Machine-learning estimates, not calculations

Task: estimate the estimated HSE06 result for Cu occupying one Ga site adjacent to Ge substituting for Ga in β-Ga2O3.
Answer: neutral-state association energy 2.99 eV

Q: What does surrogate HSE06 give for the Ag_Zn-Na_i pair in InGaZnO4 in P2/m (an ordered alloy)?
A: The binding energy (positive if they attract) (between neutral defects) is 2.63 eV.

Task: estimate the surrogate HSE06 result for Ga on As's site next to interstitial vanadium (V, which isn't a vacancy) in zinc-blende GaAs in F-43m.
Answer: association energy (positive if bound) for (Ga(As)-vanadiumᵢ) (q = +1) from Ga(As) (q = -1) + vanadiumᵢ (q = +2) 1.47 eV

Task: estimate the ML-HSE06 result for a single P atom replacing As in the first coordination shell of O at a site normally held by As in CuAu-I ordered InGaAs2 (an ordered alloy).
Answer: binding energy (Fermi level at the valence band's top) 0.07 eV